Q: What does ML-HSE give for Sn3Ir2MgCa2 [Cm, #8]?
A: The predicted SOC-corrected band gap is 0.00 eV.

Q: What does ML-r2SCAN+U give for GaAl2Na5F14 [I-4, #82]?
A: The predicted SOC-corrected band gap is 7.24 eV.